Crystal & Symmetry & System & Functional & Remark & Result \\
\hline
ErAu on Ga2AsSb(001) & - & - & ML-r²SCAN & - & areal energy density of the interface -0.2 J/m² \\
rhombohedral Ca3Sb4Y2 & R3, rhombohedral & vacant antimony site & ML-DD-RSH-CAM & further charges may be stable & transition level ε(0/+1) measured from the VBM 0.6 eV \\
Sc2SiP & R-3m & - & ML-r²SCAN & - & formation energy -1.1 eV/atom \\
tetragonal AlInP2 & I-42d, tetragonal & Al/In site exchange, charge: 0 & ML-r²SCAN+rVV10 & - & close anti-site pair energy 0.2 eV \\
trigonal Ge3In5La7P14V7 (0001) surface & P3m1, trigonal & - & an ML model of the study of adsorption in HSE06+D4 (starting from r²SCAN+rVV10's structures) & - & H adsorption energy (HSE06+D4) -0.2 eV \\
TaB2(10-12) contact on Cs2PtC2(10-10) & - & - & ML-r²SCAN+rVV10 with HSE06 band edges & this method failed a lab check & barrier height Φ_Bn 1.3 eV \\
K3PO4 & Pnma & (100) surface, from the bulk band edges & ML-r²SCAN & - & ionization energy 4.7 eV \\
GaAs0.5Sb0.5/InP heterojunction, pseudomorphic on InP(110) & - & - & ML-HSE06 + SOC & this method failed a lab check & valence-band offset (GaAs0.5Sb0.5 minus InP) 0.8 eV \\
cubic MgSeZr6 (100) surface & Pm-3, cubic & - & ML-BEEF-vdW, on RPBE's structures & - & N adsorption energy (BEEF-vdW) -3.0 eV \\
tetragonal AgLi7Mg48O64Sc8 & I4/mmm, tetragonal & - & ML-r²SCAN & - & ε(0) 13 \\
Ba2Pd4Sn3Sb & P-4m2 & - & ML-r²SCAN & - & estimated band-gap energy 0.0 eV \\
monoclinic Ac4PtSSe2 & P2/m, monoclinic & - & ML-r²SCAN+rVV10 & - & B_0 67 GPa \\
orthorhombic Al3C2Zr5 & Cmcm, orthorhombic & neutral vacant zirconium site, Zr-rich & ML-r²SCAN & - & E_f 4.2 eV \\
Hf0.36Al0.33P0.31O1.99 glass & - & - & ML-r²SCAN & a learned potential made the glass & total dielectric constant (electronic + ionic) 9 \\
monoclinic Ag2BeO4Si (010) surface & Pc, monoclinic & - & ML-RPBE & - & CO adsorption energy (RPBE) -0.6 eV \\
SiGe(100)/Ir interface & - & - & ML-r²SCAN with HSE06 band edges & this method failed a lab check & barrier height Φ_Bn 0.8 eV \\
triclinic AsS3SeTl3 & P1, triclinic & - & ML-r²SCAN+rVV10 & - & estimated band-gap energy 1.3 eV \\
LaSc0.75In0.25O3/SrZr0.75Hf0.25O3 on PrScO3(001) & - & - & an ML model of a dielectric-dependent hybrid + SOC & this method failed a lab check & valence-band offset (LaSc0.75In0.25O3 minus SrZr0.75Hf0.25O3) 0.6 eV \\
tetragonal In2LaNi2 (110) surface & I4/mmm, tetragonal & - & ML-BEEF-vdW, on RPBE's structures & - & OOH adsorption energy (BEEF-vdW) 2.4 eV \\
monoclinic CHf6Sb2 (101) surface & C2/m, monoclinic & - & ML-r²SCAN & - & surface energy 1.7 J/m² \\
Hg0.125Zn0.4375Cd0.4375S0.4375Te0.5625/Al0.5Ga0.5As0.5Sb0.5 heterojunction, pseudomorphic on Al0.5Ga0.5Sb(001) & - & - & ML-HSE06 + SOC & this method failed a lab check & valence-band offset (Hg0.125Zn0.4375Cd0.4375S0.4375Te0.5625 minus Al0.5Ga0.5As0.5Sb0.5) -0.6 eV \\
orthorhombic AsBa2ClO4 & Pbcm, orthorhombic & absolute temperature 300 K & ML-r²SCAN & - & lattice contribution to thermal conductivity in the isotopically pure limit 1.3 W m-1 K-1 \\
LaOCl(001)–Re(0001) interface & - & - & ML-r²SCAN+rVV10 with HSE06 band edges & - & barrier height Φ_Bn 1.7 eV \\
monoclinic Ga3Ge4In2O19W2 & C2/m, monoclinic & neutral vacant oxygen site, O-rich & ML-r²SCAN & - & E_f 3.8 eV \\
monoclinic Ag2Al7Ba7Ga24 (001) surface & C2, monoclinic & - & ML-r²SCAN & - & surface energy 0.7 J/m² \\
BaZrO3/Y0.5Bi0.5Sc0.25In0.75O3 heterojunction, pseudomorphic on SrTiO3(001) & - & - & an ML model of a dielectric-dependent hybrid + SOC & this method failed a lab check & valence-band offset (BaZrO3 minus Y0.5Bi0.5Sc0.25In0.75O3) -1.3 eV \\
amorphous As94Pu6 oxide & - & - & ML-r²SCAN & a learned potential made the glass & estimated electronic band gap taking tail states into account 3.0 eV \\
monoclinic GePdS4 & C2/m, monoclinic & - & ML-HSE06 & - & ε_∞ 11 \\
orthorhombic Ag2GeS4Sr & Cmcm, orthorhombic & - & ML-r²SCAN & - & hole effective mass m_p* 0.6 m_e \\
β-Al0.25In0.25Ga1.5O3/β-Al0.5Ga1.5O3 heterojunction, pseudomorphic on β-Al1.5Ga0.5O3(010) & - & - & an ML model of a dielectric-dependent hybrid + SOC & this method failed a lab check & valence-band offset (β-Al0.25In0.25Ga1.5O3 minus β-Al0.5Ga1.5O3) 0.0 eV \\
monoclinic Al4AuY & C2/m, monoclinic & - & ML-r²SCAN & - & ω_p 4.2 eV \\
monoclinic Al6As8GeMg (101) surface & P2, monoclinic & - & ML-r²SCAN & - & ionization energy 5.4 eV \\